Machine-learning estimates, not calculations

Crystal & Method & Remark & Result \\
\hline
R-3m AgScO2(0001) on I41/amd SrCu2O2(100) & surrogate r2SCAN+rVV10 & - & separation work 1.7 J/m^2 \\
P4mm BaTiO3(110) on Cmcm Ta3N5(110) & surrogate r2SCAN+rVV10 & - & separation work 1.6 J/m^2 \\
cubic Pd$_{13}$Te$_3$(111)/orthorhombic GeSe(100) & surrogate r2SCAN+rVV10 & this method failed a lab check: work of separation & separation work 1.8 J/m^2 \\
tetragonal FePt(101)/orthorhombic HfTe$_5$(010) & surrogate r2SCAN+rVV10 & - & separation work 0.9 J/m^2 \\
α-Ti$_3$AlC$_2$(0001)/tetragonal WSi$_2$(110) & surrogate r2SCAN+rVV10 & - & separation work 4.9 J/m^2 \\
I4/mcm Fe2B(001) on Fm-3m Ir(100) & surrogate r2SCAN+rVV10 & - & separation work 5.7 J/m^2 \\
fluorite-type CoSi$_2$(110) covered by Ti(0001) & surrogate r2SCAN+rVV10 & this method has passed no lab check, and failed one on pairs that react & ideal work of separation (W$_{sep}$) 4.6 J/m^2 \\